# ML estimates for possibly hypothetical materials

We ran ML-DFT-HSE06 on As1 Br3 Ca3 (#221) and found that its predicted smallest direct gap including spin–orbit coupling (SOC) is 2.4 eV.

When ordered Ca0.8Sr0.2Te (#139) is calculated with ML-DFT-HSE06, the predicted smallest direct gap including spin–orbit coupling (SOC) is 2.3 eV.

We ran ML-DFT-r2SCAN on Hf1 N2 Nd2 Se2 (#139) (remark: 4f levels left out) and found that its predicted smallest direct gap including spin–orbit coupling (SOC) is 1.1 eV.

When Hg1 In1 P1 S4 (#7) is calculated with ML-DFT-HSE06, the predicted smallest direct gap including spin–orbit coupling (SOC) is 2.4 eV.

We ran ML-r2SCAN+rVV10 on Pa1 S5 Tl5 (#156) and found that its predicted smallest direct gap including spin–orbit coupling (SOC) is 1.5 eV.

We ran ML-r2SCAN+rVV10 on C8H8ReIO (#14) and found that its predicted smallest direct gap including spin–orbit coupling (SOC) is 2.6 eV.

We ran ML-DFT-r2SCAN on K3 La1 O9 U2 (#164) and found that its predicted smallest direct gap including spin–orbit coupling (SOC) is 1.8 eV.

We ran ML-r2SCAN+rVV10 on LiBa2PaS5 (Cmc21) and found that its predicted smallest direct gap including spin–orbit coupling (SOC) is 1.5 eV.

When Bi1 Ge1 K1 O4 (#14) is calculated with ML-DFT-HSE06, the predicted smallest direct gap including spin–orbit coupling (SOC) is 4.1 eV.

We ran ML-DFT-r2SCAN on F1 Li1 Mg1 Nb2 O6 (#74) and found that its predicted smallest direct gap including spin–orbit coupling (SOC) is 3.9 eV.

When I7 Na3 Te1 (#8) is calculated with ML-DFT-HSE06, the predicted smallest direct gap including spin–orbit coupling (SOC) is 2.0 eV.

When Ag2 Na1 Sb1 Se4 (#82) is calculated with ML-r2SCAN+rVV10, the predicted smallest direct gap including spin–orbit coupling (SOC) is 0.5 eV.